Task: estimate the ML-r²SCAN result for the AuCa₂As(100) surface (Fm3̄m).
Answer: adsorption energy of S by r2SCAN -1.70 eV

Q: What does ML-r²SCAN give for the VSi₂(111) surface (Fddd)?
A: The adsorption energy of H by r2SCAN is -0.21 eV.